Approximate values from a learned model for real and hypothetical materials:

ML-r²SCAN gives Ga1 Ir1 Mg1 Pt1 (space group F4̄3m) a formation energy of -0.63 eV per atom.
ML-r2SCAN+rVV10 gives N4 Sc1 Sn2 Ta1 (space group P4/mmm) a formation energy of -0.69 eV per atom.
ML-r²SCAN predicts that Cu1 Ni2 Zr2 (space group P4/mbm) has a formation energy of -0.36 eV per atom.
ML-r²SCAN predicts that Ag4 Au4 Ge1 (space group I4/mmm) has a formation energy of 0.04 eV per atom.
ML-r2SCAN+U predicts that C1 Cl6 Co1 V1 (space group P4₂nm) has a formation energy of -0.88 eV per atom.
ML-GGA-PBEsol gives ordered Ca₆ZnIn₀.₅Ga₀.₅ (space group Pma2) a formation energy of -0.19 eV per atom.
ML-GGA-PBEsol predicts that Nb5 Pt2 Tc1 U6 (space group Cm) has a formation energy of -0.14 eV per atom.
ML-r²SCAN gives C1 Ge1 Zn1 (space group P3̄) a formation energy of 0.07 eV per atom.